These calculated values have been blurred a little, so none is exact

1. GeO2 [P3121], He migration by the interstitial mechanism, α-quartz, charge 0: approximate r2SCAN migration barrier (along [0 0 1]) 0.43 eV
2. rhombohedral LaAlO3, +4 state of Sn on interstitial sites: approximate r2SCAN (remark: In r2SCAN a form with the displaced host atom further from the guest, or the host further rearranged, lies up to 0.5 eV below the lowest compact form) diffusion barrier (in all three dimensions) 2.37 eV
3. AlN, Cr interstitial with charge 0, wurtzite: approximate HSE06 (remark: At the highest saddle the closed shell isn't the lowest electronic state; If the spin changes on the way, to 4 unpaired electrons, the barrier in r2SCAN could be as low as 1.31 eV; If the spin changes on the way, to 4 unpaired electrons, the barrier in HSE06 could be as low as 1.23 eV; If the spin changes on the way, to 2 unpaired electrons, the barrier in r2SCAN in the smaller cell could be as low as 1.58 eV) migration barrier (within the (0 0 1) plane) 2.8 eV
4. La2O3 [P-3m1], W migration by the interstitial mechanism, hexagonal, charge +6: approximate r2SCAN diffusion barrier (within the (0 0 1) plane) 2.18 eV
5. crystalline InGaZnO4, with Ga and Zn ordered in rows, mobile interstitial Ge with charge +2: approximate r2SCAN long-range migration barrier (along [0 1 0]) 1.74 eV
6. zinc-blende ZnS, Al_i in charge state +3: approximate r2SCAN (remark: In r2SCAN a form with the displaced host atom further from the guest, or the host further rearranged, lies up to 0.3 eV below the lowest compact form) long-range migration barrier (in all three dimensions) 1.76 eV
7. ZrSiO4 [I41/amd], migration of interstitial Hf, zircon-type, charge +2: approximate r2SCAN (remark: In r2SCAN a form with the displaced host atom further from the guest, or the host further rearranged, lies up to 0.1 eV below the lowest compact form) migration barrier (along [0 0 1]) 0.81 eV
8. bixbyite Sc2O3, vacancy-mediated Mg_Sc (V_Sc partner) in charge state -4: approximate r2SCAN (remark: The guest and the vacancy have formal charges of one sign, so they may repel, and be kept together only by the definition) migration barrier (in all three dimensions) 2.54 eV
9. HfO2 [Pca21], S on O moving with a neighbouring V_O carrying total charge +2, polar orthorhombic: approximate r2SCAN rate-limiting migration barrier (along [0 0 1]) 1.28 eV
10. BAs [F-43m], Ar_int(0), zinc-blende: approximate r2SCAN diffusion barrier (in all three dimensions) 1.97 eV
11. Co [P63/mmc], tantalum hopping via vacancies, hcp, on Co's site, paired with a vacancy of Co: approximate r2SCAN kinetic barrier to long-range diffusion (in all three dimensions) 0.79 eV
12. Si2N2O [Cmc21], interstitially diffusing Sn in the 0 charge state, orthorhombic: approximate HSE06 migration energy (along [0 0 1]) 0.82 eV